The numbers that follow are not calculations or measurements: all are machine-learned estimates of what the specified method would give. Some random noise has been added.

ML-predicted r2SCAN segregation energy for a single nitrogen atom replacing Si at the boundary between SiGe(100) and a film of TiSi (remark: an idealized interface): -2.97 eV.
For the Ce vacancy next to a H substitutional on O in fluorite CeO2, we find the ML-predicted HSE06 binding energy E_b (> 0 is attractive) for neutral pair from neutral constituents to be 0.8 eV.
Next is a substitutional Mg dopant complexed with an interstitial Cu atom (Mg_Ge–Cuᵢ) in α-germanium, where ML-predicted HSE06 puts the binding energy (positive if they attract) (between neutral defects) at 1.5 eV.
Going by ML-predicted HSE06, the binding energy (positive if they attract) (between neutral defects) for a nearest-neighbor $\mathrm{O_{As}}$–$\mathrm{Ca_{Al}}$ pair in AlAs should be about 2.9 eV.
Here the pair binding energy (neutral charge states, negative if unbound) for substitutional chlorine on the Se site directly beside an added molybdenum atom on top of the layer in monolayer MoSe2 is given by ML-predicted HSE06 as about 2.3 eV.
With the ML-predicted HSE06 functional, the E_bind (neutral defects, positive means attraction) for a complex of O substituting for P and N in an interstitial position in 3C-gallium monophosphide works out to about 2.0 eV.
The ML-predicted r²SCAN+rVV10 value of the separation energy per unit area (after relaxation, impurity kept on the side that minimizes the energy) for Al-terminated Ti2AlC(0001) covered first with an amount of carbon equivalent to 0.71 ML and then with Pb(111) (remark: this method has passed no lab check, and failed one on pairs that react) is 0.58 J m⁻².
In the ML-predicted HSE06 description of Ni on Ge's site next to P on Ge's site in diamond-cubic Ge (Fd-3m), the binding energy of the complex (> 0 is attractive) for neutral defects is 1.91 eV.
Within the ML-predicted r2SCAN approximation, the interface segregation energy for the W_i defect in the interfacial region of LaPt2/Ge(111) (remark: an idealized interface) takes the value -2.69 eV.
Within ML-predicted HSE06, the interstitial trapping energy (energy before capture minus energy after, neutral charge states throughout) for a monovacancy with one In substituted in its first shell in Ge with an extra tungsten atom between lattice sites attached comes to 2.6 eV.
For a system consisting of the Ga/Ge(100) interface with a single zirconium interstitial (remark: an idealized interface), the ML-predicted r2SCAN segregation energy is -2.6 eV.
For the interface between Fe(110) and Ni2Si(210) containing an amount of hydrogen equivalent to 1/4 ML (remark: this method has passed no lab check, and failed one on pairs that react), ML-predicted r²SCAN+rVV10 gives the impurity-modified work of separation as 3.87 J m⁻².
The table lists the ML-predicted r2SCAN dopant segregation energy (positive if the dopant prefers the semiconductor interior to every interface site) for the Mn_i defect at the interface that Si(111) forms with Pt (remark: an idealized interface) as -2.0 eV.
As for the Cr–Cl complex (Cr_i–Cl_S) in zinc blende ZnS, the pairing energy (neutral pair from neutral constituents, positive if bound) with ML-predicted HSE06 comes out at 0.66 eV.
ML-predicted HSE06 puts the E_bind (positive if bound) for neutral defects for Au on Si's site next to S on Si's site in diamond cubic Si (Fd-3m) at 2.2 eV.
We report the ML-predicted HSE06 attachment energy (one extra neutral interstitial joining a neutral cluster, positive if bound) for the defect in diamond-cubic Ge (Fd3̄m, cubic) made by adding zinc at an interstitial site to the vacancy-dopant cluster Te2V as about 3.2 eV.
Here the interstitial trapping energy for interstitial hydrogen trapped by a vacant site bordered by three In in substitutional positions in diamond cubic Si (Fd-3m) (remark: all defects neutral) is given by ML-predicted HSE06 as about 2.33 eV.
